In place of calculations or measurements, all entries below give a machine-learned model's estimate of what the named method would yield. Some random noise has been added.

Result for the interface between In(101) and FeB-type HfSi(111) containing Cl at 0.20 monolayer coverage (remark: not checked against measurements), surrogate r2SCAN level, film-substrate work of separation (including relaxation, with the impurity remaining on the surface where it is more stable): 0.66 J/m2.
When Bi(0001)/Pd2Si(10-11) (Fe2P structure) with 7.0 atoms/nm² of Zr between film and substrate (remark: this method has passed no lab check, and failed one on pairs that react) is treated with surrogate r2SCAN+rVV10, the work of separation (relaxed, with the impurity staying on whichever surface gives the lower energy) is about 2.24 J/m².
The surrogate r2SCAN+rVV10 number for the work of separation (relaxed, with the impurity staying on whichever surface gives the lower energy) of the interface between Ru(0001) and MoO2(-101) (tugarinovite structure) containing an amount of O equivalent to 1/2 ML (remark: this method has passed no lab check, and failed one on pairs that react) is 1.5 J/m2.
[surrogate r2SCAN] The work of separation after relaxation for the Ag(111)/TiO2(110) (rutile structure) interface after the addition of 1.7e14 N atoms per square centimetre (remark: not checked against measurements) is about 1.14 J/m².
